# ML estimates for real and hypothetical materials (not first-principles results)

Task: estimate the ML-DFT-r2SCAN result for non-crystalline Bi0.8Ti0.15B0.05O1.44N0.09 (remark: a learned potential made the glass).
Answer: static relative permittivity ε_r 26.9

Q: What does ML-DFT-r2SCAN give for non-crystalline As0.3Se0.7 (remark: a learned potential made the glass)?
A: The static relative permittivity ε_r is 10.3.

Q: What does ML-DFT-r2SCAN give for non-crystalline Sc2O3-SiO2 (37.9 mol% Sc2O3, balance SiO2) (remark: a learned potential made the glass)?
A: The static relative permittivity ε_r is 10.7.

Task: estimate the ML-DFT-r2SCAN result for amorphous Zr69La31 oxynitride with 42% N (remark: a learned potential made the glass).
Answer: static relative permittivity ε_r 27.8

Task: estimate the ML-DFT-r2SCAN result for amorphous S28Zn26Te23Ga23 oxide (remark: a learned potential made the glass).
Answer: static relative permittivity ε_r 10.5

Task: estimate the ML-DFT-r2SCAN result for non-crystalline La2O3-HfO2-Y2O3 (37.4 mol% HfO2 and 16.3 mol% Y2O3, balance La2O3) (remark: a learned potential made the glass).
Answer: static relative permittivity ε_r 23.3

Task: estimate the ML-DFT-r2SCAN result for non-crystalline HfO2-B2O3-Nb2O5 (24.2 mol% B2O3 and 10.1 mol% Nb2O5, balance HfO2) (remark: a learned potential made the glass).
Answer: static relative permittivity ε_r 13.4

Task: estimate the ML-DFT-r2SCAN result for amorphous Al53In27Zn14Sn6 oxide (remark: a learned potential made the glass).
Answer: static relative permittivity ε_r 11.4

Q: What does ML-DFT-r2SCAN give for non-crystalline ZnO-WO3-Ga2O3 (22.8 mol% WO3 and 8.7 mol% Ga2O3, balance ZnO) (remark: a learned potential made the glass)?
A: The static relative permittivity ε_r is 12.7.

Q: What does ML-DFT-r2SCAN give for non-crystalline S44Ge24Te17Sb15 (remark: a learned potential made the glass)?
A: The static relative permittivity ε_r is 15.4.

Q: What does ML-DFT-r2SCAN give for non-crystalline GeO2-SnO2-Ga2O3 (24.5 mol% SnO2 and 2 mol% Ga2O3, balance GeO2) (remark: a learned potential made the glass)?
A: The static relative permittivity ε_r is 8.0.

Q: What does ML-DFT-r2SCAN give for amorphous Si77B23 oxynitride with 55% N (remark: a learned potential made the glass)?
A: The static relative permittivity ε_r is 5.85.

Q: What does ML-DFT-r2SCAN give for non-crystalline Si0.76Al0.24O0.48N0.93 (remark: a learned potential made the glass)?
A: The static relative permittivity ε_r is 8.0.

Q: What does ML-DFT-r2SCAN give for amorphous Ge39As13S48 (remark: a learned potential made the glass)?
A: The static relative permittivity ε_r is 13.2.

Q: What does ML-DFT-r2SCAN give for non-crystalline Si0.72H0.19N0.09 (2.162 g/cm3) (remark: a learned potential made the glass)?
A: The static relative permittivity ε_r is 13.4.

Task: estimate the ML-DFT-r2SCAN result for non-crystalline Si0.81Y0.1Ba0.09O0.99N0.58 (remark: a learned potential made the glass).
Answer: static relative permittivity ε_r 8.2

Q: What does ML-DFT-r2SCAN give for amorphous Mn74Nb26 oxide (remark: a learned potential made the glass)?
A: The static relative permittivity ε_r is 15.8.

Q: What does ML-DFT-r2SCAN give for non-crystalline In2O3-MgO-SiO2 (36.4 mol% MgO and 23.8 mol% SiO2, balance In2O3) (remark: a learned potential made the glass)?
A: The static relative permittivity ε_r is 12.6.

Q: What does ML-DFT-r2SCAN give for non-crystalline Al0.46Si0.32Y0.22O0.85N0.54 (remark: a learned potential made the glass)?
A: The static relative permittivity ε_r is 11.0.

Task: estimate the ML-DFT-r2SCAN result for non-crystalline Se51Ge28As21 (remark: a learned potential made the glass).
Answer: static relative permittivity ε_r 11.6

Task: estimate the ML-DFT-r2SCAN result for amorphous In45Sn34Al21 oxide (remark: a learned potential made the glass).
Answer: static relative permittivity ε_r 14.3

Q: What does ML-DFT-r2SCAN give for non-crystalline SiO2/In2O3-doped SnO2 (11.6 mol% SiO2 and 5.3 mol% In2O3) (remark: a learned potential made the glass)?
A: The static relative permittivity ε_r is 13.7.

Task: estimate the ML-DFT-r2SCAN result for amorphous Ag44Se56 (remark: a learned potential made the glass).
Answer: static relative permittivity ε_r 21.3

Q: What does ML-DFT-r2SCAN give for non-crystalline SiO2-Na2O-B2O3-TiO2 (17.8 mol% Na2O, 14.5 mol% TiO2 and 13.8 mol% B2O3, balance SiO2) (remark: a learned potential made the glass)?
A: The static relative permittivity ε_r is 5.96.

Task: estimate the ML-DFT-r2SCAN result for non-crystalline Se61Sb17P13As9 (remark: a learned potential made the glass).
Answer: static relative permittivity ε_r 17.3

Q: What does ML-DFT-r2SCAN give for non-crystalline BaO-HfO2-Ta2O5 (44.1 mol% HfO2 and 7.5 mol% Ta2O5, balance BaO) (remark: a learned potential made the glass)?
A: The static relative permittivity ε_r is 15.1.

Task: estimate the ML-DFT-r2SCAN result for amorphous In47Ge31W22 oxide (remark: a learned potential made the glass).
Answer: static relative permittivity ε_r 12.2

Task: estimate the ML-DFT-r2SCAN result for non-crystalline Ge0.41Zr0.33Si0.26O2 (remark: a learned potential made the glass).
Answer: static relative permittivity ε_r 9.0

Q: What does ML-DFT-r2SCAN give for non-crystalline Ga2O3-Al2O3-ZrO2 (19.8 mol% ZrO2 and 18 mol% Al2O3, balance Ga2O3) (remark: a learned potential made the glass)?
A: The static relative permittivity ε_r is 11.9.

Task: estimate the ML-DFT-r2SCAN result for non-crystalline SnO2-HfO2-Na2O-In2O3 (28.2 mol% HfO2, 10.2 mol% Na2O and 2.8 mol% In2O3, balance SnO2) (remark: a learned potential made the glass).
Answer: static relative permittivity ε_r 14.6

Task: estimate the ML-DFT-r2SCAN result for non-crystalline La2O3-B2O3-ZrO2 (30.5 mol% ZrO2 and 28.8 mol% B2O3, balance La2O3) (remark: a learned potential made the glass).
Answer: static relative permittivity ε_r 18.4

Q: What does ML-DFT-r2SCAN give for non-crystalline La2O3-SrO (29.1 mol% SrO, balance La2O3) (remark: a learned potential made the glass)?
A: The static relative permittivity ε_r is 23.8.